Estimated by a model fitted to DFT

When Be on Si's site next to Sb on Si's site in diamond cubic Si (Fd-3m) is calculated with surrogate HSE06, the binding energy (positive if they attract) (Be_Si(-2) + Sb_Si(+1) → Be_Si–Sb_Si(-1)) is 1.14 eV.
When a complex of substitutional Ge on the La site and Na at an interstitial site at nearest-neighbour separation in hexagonal La2O3 is calculated with estimated HSE06, the binding energy (positive if they attract) (Ge_La(-1) + Na_i(+1) → Ge_La–Na_i(0)) is 0.56 eV.
When the Al_Si-Li_Si complex in α-quartz SiO2 is calculated with ML-predicted HSE06, the binding energy of the pair in charge state +1 is 1.81 eV.
We ran ML-estimated HSE06 on the Mn_Ga-P_N complex in wurtzite GaN and found that its binding energy of the neutral pair is 0.64 eV.
We ran ML-predicted HSE06 on Hf on Mo's site next to Ti on Mo's site in 2H-MoS2 (P63/mmc) and found that its binding energy (positive if they attract) (Hf_Mo(0) + Ti_Mo(0) → Hf_Mo–Ti_Mo(0)) is 0.17 eV.
We ran ML-HSE06 on a nearest-neighbor pair of an Y_Ga substitution and an Al_Ga substitution in InGaZnO4 (P2/m) (an ordered alloy) and found that its neutral complex dissociation energy is 0.06 eV.
When a P_O substitution next to strontium on the hafnium site in polar orthorhombic HfO2 is calculated with ML-estimated HSE06, the binding energy for P_O(+1) + Sr_Hf(-2) → P_O–Sr_Hf(-1) is 0.89 eV.
We ran estimated HSE06 on a nearest-neighbor pair of Cl on the O site and C substituting for O in cuprite (Cu2O) and found that its complex binding energy, C_O(-1) + Cl_O(-1) → C_O–Cl_O(-2) is 0 eV.
We ran ML-predicted HSE06 on Sc substituting for Al paired with Ca at a site normally held by Al at nearest-neighbour distance in wurtzite AlN (P63mc) and found that its energy released by the reaction Ca_Al(-1) + Sc_Al(0) → Ca_Al–Sc_Al(-1) is -0.04 eV.
We ran surrogate HSE06 on a complex of As substituting for Si and an extra, interstitial Li atom in 4H-SiC and found that its association energy for As_Si(+1) + Li_i(-1) → As_Si–Li_i(0) is 0.98 eV.
We ran ML-HSE06 on Ca on Ga's site next to Se on As's site in zinc-blende GaAs (F-43m) and found that its binding energy associated with Ca_Ga(-1) + Se_As(+1) → Ca_Ga–Se_As(0) is 0.66 eV.
When the F interstitial as a nearest neighbour of substitutional Fe on the Al site in alpha-Al2O3 is calculated with ML-predicted HSE06, the binding energy with pair and constituents neutral is 0.66 eV.
We ran estimated HSE06 on a vacancy of O next to interstitial Cr in wurtzite BeO and found that its binding energy (positive if they attract) (v_O(+2) + Cr_i(+3) → v_O–Cr_i(+5)) is -2.7 eV.
When Mg on the La sublattice directly beside the Sn-on-La substitution in rhombohedral LaAlO3 is calculated with surrogate HSE06, the reaction energy gain for Mg_La(0) + Sn_La(+1) → Mg_La–Sn_La(+1) is 0.26 eV.
When substitutional beryllium on the silicon sublattice paired with interstitial potassium in HfSiO4 (I41/amd) is calculated with surrogate HSE06, the binding energy (positive if they attract) (between neutral defects) is 6.8 eV.
When a nearest-neighbor pair of Sn at a Ga site and Si on the O site in beta-Ga2O3 (C2/m) is calculated with ML-predicted HSE06, the binding energy (positive if they attract) (Fermi level at the host's own trapped hole's level) is -1.53 eV.
We ran ML-HSE06 on substitutional Nb on the W sublattice next to a Sb atom occupying a W site in 2H-WS2 and found that its binding energy in the neutral charge state is -0.26 eV.
We ran ML-HSE06 on a single Ge atom replacing Zr directly beside W occupying one Hf site in HfZrO4 (Pc) (an ordered alloy) and found that its binding energy (positive if they attract) (Ge_Zr(-2) + W_Hf(-3) → Ge_Zr–W_Hf(-5)) is -0.47 eV.
When a nearest-neighbor pair of a Se_P substitution and a chlorine atom occupying a phosphorus site in zinc-blende InP is calculated with ML-HSE06, the charge-neutral pair binding energy is 0.16 eV.
We ran ML-predicted HSE06 on a Mo atom occupying a W site beside I in place of one Se atom in 2H-WSe2 (P63/mmc) and found that its binding energy of the +1 complex is -0.05 eV.
We ran surrogate HSE06 on one Cl atom in an interstitial position adjacent to one Ba atom in place of a host Ca atom in cubic CaF2 and found that its charge-conserving binding energy for Ba_Ca(0) + Cl_i(+1) → Ba_Ca–Cl_i(+1) is 0.45 eV.
When interstitial K next to a Na atom at an interstitial site in bixbyite In2O3 (Ia-3) is calculated with ML-predicted HSE06, the complex binding energy with E_F at the conduction band's bottom is -0.22 eV.
When Be on the Ti sublattice and the O monovacancy side by side in anatase TiO2 is calculated with ML-predicted HSE06, the binding energy of the complex formed via Be_Ti(-2) + v_O(+2) → Be_Ti–v_O(0) is 0.93 eV.
When Ge occupying one C site with the N interstitial as its nearest neighbour in C (Fd-3m) is calculated with ML-HSE06, the binding energy associated with Ge_C(0) + N_i(+1) → Ge_C–N_i(+1) is 0.53 eV.